Predictions of a model fitted to DFT for real and hypothetical materials (not first-principles results).

Crystal & Space group & Case & Method & Remark & Result \\
\hline
ordered ZnTe0.5Se0.5 & I-42d & Ru_Zn defect & ML-r2SCAN+rVV10 with HSE06 band edges & further charges may be stable & acceptor level (−1/0) above Ev 1.67 eV \\
tetragonal lanthanum oxyfluoride (100) covered by bcc lithium(100) & - & - & ML-r2SCAN+rVV10 & this method failed a lab check & ideal work of separation (W_sep) 0.97 J/m^2 \\
amorphous (MgO)0.56(SiO2)0.44 & - & - & ML-r²SCAN & a learned potential made the glass & static relative permittivity 7.46 \\
a-SiO2/(Eu,Ga)Ox/a-HfO2 (Eu:Ga = 75:25 in the interlayer) & - & - & ML-r²SCAN & a learned potential made the glass; this method failed a lab check; the HfO2 is largely crystalline & threshold voltage shift ΔVth -0.326 V \\